These calculated values have been blurred a little, so none is exact

* cubic BAs (F-43m), one As atom in place of a host B atom directly beside the B vacancy: approximate HSE06 0/-1 ionization level above the VBM 0.34 eV
* α-quartz SiO2, C on O's site next to F on O's site: approximate HSE06 (remark: C_O–F_O(+1) has rearranged away from the named sites; C_O–F_O(0) has rearranged away from the named sites) ε(+1/0) − E_V 1.37 eV